Surrogate-model predictions

P63mc MoN(10-10) on I-42d AgGaS2(101) was studied in ML-predicted r2SCAN+rVV10 (remark: this method failed a lab check: work of separation), where its ideal work of separation equals 1.45 J m-2.
Within ML-predicted r2SCAN+rVV10, a film of tetragonal Sn(110) on trigonal BaMg₂P₂(10-11) (remark: this method failed a lab check: work of separation) is found to have an ideal work of separation of 0.76 J m-2.
a film of triclinic HfZrO₄(001) [baddeleyite (001)] on polar orthorhombic ZrO₂(100) was studied in ML-predicted r2SCAN+rVV10, where its ideal work of separation equals 3.48 J m-2.
Within ML-predicted r2SCAN+rVV10, Pm-3m TaIr3(110) on I41/amd BaCu2O2(001) (remark: this method failed a lab check: work of separation) is found to have an ideal work of separation of 2.82 J m-2.
a film of spinel ZnRh₂O₄(111) on trigonal HfS₂(0001) was studied in ML-predicted r2SCAN+rVV10, where its ideal work of separation equals 0.96 J m-2.
a film of Al(111) on Pt-terminated PtCoO₂(0001) was studied in ML-predicted r2SCAN+rVV10 (remark: this method has passed no lab check, and failed one on pairs that react), where its ideal work of separation equals 5.79 J m-2.
a film of tetragonal TaAs(001) on orthorhombic InOF(101) was studied in ML-predicted r2SCAN+rVV10 (remark: this method failed a lab check: work of separation), where its ideal work of separation equals 3.05 J m-2.
Within ML-predicted r2SCAN+rVV10, a film of L12-ordered CuAu₃(100) on cubic BaSnO₃(100) (remark: this method failed a lab check: work of separation) is found to have an ideal work of separation of 1.63 J m-2.